Task: estimate the ML-r2SCAN+rVV10 result for InHF4 (C2/c).
Answer: cohesive energy with SOC 3.83 eV/atom

Q: What does ML-DFT (r2SCAN) give for LaMn2F8 (I422)?
A: The cohesive energy with SOC is 4.95 eV/atom.

Task: estimate the ML-DFT (r2SCAN) result for tetragonal AlZrSbO$_6$ (P4$_2$nm, #102).
Answer: cohesive energy with SOC 5.97 eV/atom

Task: estimate the ML-DFT (r2SCAN) result for Ba10TaPt2Rh4 (I4/mmm).
Answer: cohesive energy with SOC 3.81 eV/atom

Task: estimate the ML-DFT (r2SCAN) result for Sc5Sb4As (I4/mmm).
Answer: cohesive energy with SOC 4.47 eV/atom

Task: estimate the ML-r2SCAN+rVV10 result for orthorhombic MoGe$_2$P$_6$ (Cmce, #64).
Answer: cohesive energy with SOC 4.06 eV/atom

Q: What does ML-r2SCAN+rVV10 give for monoclinic V$_2$SiSe$_5$ (Cm, #8)?
A: The cohesive energy with SOC is 4.21 eV/atom.

Q: What does ML-r2SCAN+rVV10 give for Tl2HgSnSe4 (I-42m)?
A: The cohesive energy with SOC is 2.67 eV/atom.

Task: estimate the ML-DFT (r2SCAN) result for Zr2WMg6 (P6/mmm).
Answer: cohesive energy with SOC 3.08 eV/atom

Task: estimate the ML-r2SCAN+rVV10 result for trigonal CsNaSn$_2$As$_2$ (P3m1, #156).
Answer: cohesive energy with SOC 2.88 eV/atom

Task: estimate the ML-r2SCAN+rVV10 result for CuGeSbTe (P-421m).
Answer: cohesive energy with SOC 3.22 eV/atom

Task: estimate the ML-DFT (r2SCAN) result for orthorhombic Co$_2$Pt$_2$Al (Fdd2, #43).
Answer: cohesive energy with SOC 5.04 eV/atom

Q: What does ML-DFT (r2SCAN) give for monoclinic Mg$_3$PdGa$_3$ (C2/m, #12)?
A: The cohesive energy with SOC is 2.81 eV/atom.

Task: estimate the ML-r2SCAN+rVV10 result for SrEuAs2 (P-62m).
Answer: cohesive energy with SOC 3.96 eV/atom

Task: estimate the ML-DFT (r2SCAN) result for tetragonal Na$_{33}$Fe$_6$Sb$_{17}$ (I4/mmm, #139).
Answer: cohesive energy with SOC 2.34 eV/atom

Task: estimate the ML-DFT (r2SCAN) result for InPd14Ir (P4/mmm).
Answer: cohesive energy with SOC 4.25 eV/atom